Estimates, from a fitted model

Columns: ML-estimated melting point T_m [K]; ML-estimated bulk modulus K [GPa]; ML-estimated Vickers hardness H_V [GPa]; ML-estimated Debye temperature Θ_D [K]; ML-estimated total thermal conductivity [W/(m K)]
EuGa4Se7: 1300 41 3.34 219 0.95
Rh8Sm26Sn9: 1400 62 3.29 195 2.54
V0.41Cr0.59S2: 1300 44 3.49 330 5.7
Pd5W2: 1800 240 4.48 343 35.2
Hf3Au: 2000 150 6.5 235 16.8
TaSe1.6Te0.4: 1500 48 2.48 178 4.96
Cs3PrBr6 (Fm-3m, cubic): 1000 13 0.432 113 0.501
NaCaF3 (Pm-3m, cubic): 1300 56 1.21 461 3.62
LaCu: 970 47 1.23 170 20.1
GeB: 1300 120 12.9 577 34.8
CsBa2I5: 930 15 0.428 124 0.56
Cs6Mo10O33: 940 24 2.38 207 1.79
CeSiBr (P-3m1, trigonal): 1400 28 2.68 209 7.8
K2SBr6: 770 16 0.84 150 0.71
KPbF3: 880 33 1.15 210 1.10
LuTeI (P3m1, trigonal): 1500 22 1.43 143 1.76
Cd2BiAsO6: 1200 80 3.87 289 1.62
K3ZnBr5: 770 13 0.352 150 0.73
CsAuCl4: 560 12 0.65 111 0.69
Ho26Ru8Sn9: 1500 73 4.25 211 2.29
Gd3Ni3Ga: 1200 77 3.68 218 9.7
Rb3HgI5: 670 10 0.382 89.4 0.422